Surrogate-model predictions

P63/mmc Dy(0001) on I41/amd MoB(001) by ML-estimated r2SCAN+rVV10 → ideal work of separation (W_sep) 3.78 J m-2
CaCN2 (11-20) (R-3m) covered by MgSiN2 (100) (Pna21) by ML-estimated r2SCAN+rVV10 → ideal work of separation (W_sep) 1.27 J m-2
TiN (100) (Fm-3m) covered by Ti3Al (10-10) (P63/mmc) by ML-estimated r2SCAN+rVV10 → ideal work of separation (W_sep) 3.16 J m-2
Y3TaO7 (010) (C2221) covered by Sr3SiO (010) (Pnma) by ML-estimated r2SCAN+rVV10 → ideal work of separation (W_sep) 1.3 J m-2
RbSmO2 (0001) (R-3m) covered by NbPd3 (101) (I4/mmm) by ML-estimated r2SCAN+rVV10 (remark: this method failed a lab check: work of separation) → ideal work of separation (W_sep) 0.68 J m-2
AgMg(110) on VB(111) (CrB structure) by ML-estimated r2SCAN+rVV10 (remark: this method has passed no lab check, and failed one on pairs that react) → separation work 2.45 J m-2
YScO3 (001) (Pnma) covered by Si3N4 (10-10) (P31c) by ML-estimated r2SCAN+rVV10 → ideal work of separation (W_sep) 3.52 J m-2
Ti2C (111) (Fd-3m) covered by Rh (111) (Fm-3m) by ML-estimated r2SCAN+rVV10 → ideal work of separation (W_sep) 6.16 J m-2
Fd-3m YRh2(100) on R-3m RbSmO2(10-14) by ML-estimated r2SCAN+rVV10 (remark: this method failed a lab check: work of separation) → ideal work of separation (W_sep) 1.49 J m-2
Cs2P3 (001) (Fmmm) covered by LaPt2 (111) (Fd-3m) by ML-estimated r2SCAN+rVV10 (remark: this method failed a lab check: work of separation) → ideal work of separation (W_sep) 0.98 J m-2
SrZnF4 (001) (I41/a) covered by SiS2 (010) (Ibam) by ML-estimated r2SCAN+rVV10 → ideal work of separation (W_sep) 0.39 J m-2
Pnma LaYO3(110) on P63/mmc K3Sb(10-10) by ML-estimated r2SCAN+rVV10 → ideal work of separation (W_sep) 0.76 J m-2
PtCoO2 (0001) (R-3m) covered by YP (100) (Fm-3m) by ML-estimated r2SCAN+rVV10 → ideal work of separation (W_sep) 4.06 J m-2
baddeleyite-type HfO2 (001)/La (001) interface by ML-estimated r2SCAN+rVV10 (remark: this method failed a lab check: a work of adhesion's change between two substrates) → separation work 2.16 J m-2
Pnma BeAl2O4(010) on Pm-3m BaSnO3(100) by ML-estimated r2SCAN+rVV10 → ideal work of separation (W_sep) 1.76 J m-2
SnF4 (001) (I4/mmm) covered by CuNbO3 (110) (C2/m) by ML-estimated r2SCAN+rVV10 → ideal work of separation (W_sep) 0.45 J m-2
Sn-terminated Zr2SnC (0001)/Mg (0001) interface by ML-estimated r2SCAN+rVV10 (remark: this method has passed no lab check, and failed one on pairs that react) → separation work 1.77 J m-2
As2Te3 (201) (C2/m) covered by TbZn (100) (Pm-3m) by ML-estimated r2SCAN+rVV10 (remark: this method failed a lab check: work of separation) → ideal work of separation (W_sep) 2.75 J m-2
C2/c Ta6S(10-1) on P-3m1 Ti2O(0001) by ML-estimated r2SCAN+rVV10 → ideal work of separation (W_sep) 4.13 J m-2
Pm-3m ThRh3(100) on Pnnm OsP2(101) by ML-estimated r2SCAN+rVV10 (remark: this method failed a lab check: work of separation) → ideal work of separation (W_sep) 4.22 J m-2
VSi2 (0001)/Au (001) interface by ML-estimated r2SCAN+rVV10 (remark: this method has passed no lab check, and failed one on pairs that react) → separation work 2.62 J m-2
C (110) (Fd-3m) covered by YB12 (100) (Fm-3m) by ML-estimated r2SCAN+rVV10 (remark: this method failed a lab check: work of separation) → ideal work of separation (W_sep) 5.41 J m-2
ZrNi3 (0001) (P63/mmc) covered by Mg (10-10) (P63/mmc) by ML-estimated r2SCAN+rVV10 → ideal work of separation (W_sep) 2.72 J m-2
P42/mnm CrO2(110) on F-43m SiC(110) by ML-estimated r2SCAN+rVV10 (remark: this method failed a lab check: work of separation) → ideal work of separation (W_sep) 2.65 J m-2
MgSc2S4 (100) (Fd-3m) covered by TiGa3 (112) (I4/mmm) by ML-estimated r2SCAN+rVV10 (remark: this method failed a lab check: work of separation) → ideal work of separation (W_sep) 1.16 J m-2
SiO2 (01-11) (P3221) covered by W5Si3 (110) (I4/mcm) by ML-estimated r2SCAN+rVV10 (remark: this method failed a lab check: work of separation) → ideal work of separation (W_sep) 2.11 J m-2
Fd-3m C(110) on R3m KNO3(11-20) by ML-estimated r2SCAN+rVV10 → ideal work of separation (W_sep) 1.2 J m-2
R-3m Pt3Te4(0001) on P4/mmm BaNb4O6(001) by ML-estimated r2SCAN+rVV10 → ideal work of separation (W_sep) 0.81 J m-2
AlTaO4 (001) (Pbcn) covered by NdTe (100) (Fm-3m) by ML-estimated r2SCAN+rVV10 (remark: this method failed a lab check: work of separation) → ideal work of separation (W_sep) 1.08 J m-2
Pnnm NiSb2(101) on P213 CoSi(100) by ML-estimated r2SCAN+rVV10 → ideal work of separation (W_sep) 1.96 J m-2
P63/mmc Zr(10-11) on R-3c InF3(10-14) by ML-estimated r2SCAN+rVV10 (remark: this method failed a lab check: work of separation) → ideal work of separation (W_sep) 3.94 J m-2
AlF3 (11−20)/Mg (0001) interface by ML-estimated r2SCAN+rVV10 (remark: this method failed a lab check: a work of adhesion's change between two substrates) → separation work 0.44 J m-2